These calculated values have been blurred a little, so none is exact

HfZrO4 [Pc], Y on Zr's site next to Y on Zr's site, an ordered alloy
functional: approximate HSE06
ε(0/-2) referenced to the valence band edge: 1.66 eV

MgO [Fm-3m], Ge migration by the interstitial mechanism, rock-salt, charge 0
functional: approximate HSE06
migration barrier (within the (1 1 1) plane): 0.37 eV